| formula | space group | system | theory | remark | result |
|---|---|---|---|---|---|
| AlTl₂BiSe₂S₂ | P2/c | - | ML-r²SCAN | - | static dielectric constant 44.0 |
| SrTeO₄ | Pbcn | - | ML-r²SCAN | - | ion-clamped dielectric constant 3.14 |
| BaLa₅Ga₄ | P4/mmm | - | ML-r²SCAN | - | free-carrier plasma frequency 2.55 eV |
| MgCo₃Ge₇ | R-3c | pair of Co_Ge and Ge_Co antisite defects, charge: 0 | ML-r²SCAN | - | defect formation energy E_form of a closely spaced antisite pair 2.12 eV |
| foordite SnNb₂O₆(100) on top of hexagonal InN(0001)A | - | - | ML-r2SCAN+rVV10 with HSE06 band edges | - | VBO (SnNb₂O₆ − InN) 0.35 eV |
| Pb₀.₅Sr₀.₅SnO₃/Ba₀.₅Pb₀.₅Zr₀.₅Ge₀.₅O₃ grown on PrScO₃(001) | - | - | an ML model of a dielectric-dependent hybrid+SOC | this method failed a lab check | CBO (Ba₀.₅Pb₀.₅Zr₀.₅Ge₀.₅O₃ − Sr₀.₅Pb₀.₅SnO₃) 1.10 eV |
| KAmGeS₄ | P2₁ | Si dopant on an Am site | ML-r2SCAN with HSE06 band edges | further charges may be stable | transition level ε(+/0) measured from the VBM 1.02 eV |
| Ba3Ca6Cu8Ag2Sn11 | C2/m | - | ML-r²SCAN | - | intrinsic resistivity at 300 K 40.3 μΩ cm |
| Ti₄SnAl₁₁ | P4mm | - | ML-r²SCAN | - | formation enthalpy -0.39 eV per atom |
| monolayer α-In₂Se₃ (tetrahedral In down) supported on NbS₂ | - | - | ML-r2SCAN+rVV10 | - | unrelaxed work of separation W_sep 0.26 J/m² |
| monoclinic Cu₂SiS₃(010) on top of tetragonal BaSrTi₂O₆(100) [perovskite (110)] | - | - | ML-r2SCAN+rVV10 with HSE06 band edges | - | VBO (Cu₂SiS₃ − BaSrTi₂O₆) 2.68 eV |
| amorphous Al74Si26 oxynitride with 50% N | - | - | ML-r2SCAN+rVV10 | a learned potential made the glass | modulus of elasticity 195 GPa |